At the ML-r²SCAN level, the (111) surface of MgAg₆Au in P4/mmm, tetragonal shows a r²SCAN adsorption energy of O of 0.75 eV.